crystal & symmetry & method & result \\
\hline
Hf4ZrC4 & Cm & ML-DFT-r2SCAN & ΔHf -1.00 eV atom⁻¹ \\
Li4Y3ScSe2S6 & P-6c2 & ML-DFT-r2SCAN & mh* 0.87 m_e \\